Crystal & Space group & Method & Result \\
\hline
C9H14S4O4 & P-1, no. 2 & ML-r²SCAN+rVV10 shifted to the HSE06 gap & optical absorption edge at 10 μm⁻¹ (direct transitions only) 4.94 eV \\
InCrS3 & Pnma & ML-DFT-r2SCAN & net spin moment 0.000 Bohr magnetons per atom \\
Ba3Co2CrO9 & Cm, no. 8 & ML-r²SCAN+U & estimated change in band gap per unit volumetric strain 1.17 eV \\
WO(AsO4) & C2/c, no. 15 & ML-r²SCAN+U & longitudinal elastic wave velocity (v_l) 5.05 km/s \\